- Pd(110)/Bi2Te3 monolayer: ML-r2SCAN+rVV10 work of separation without relaxation 2.61 J/m²
- Pt3Sn(111)/Sb2Te3 monolayer: ML-r2SCAN+rVV10 with HSE06 band edges (remark: this method failed a lab check) electron Schottky barrier -0.02 eV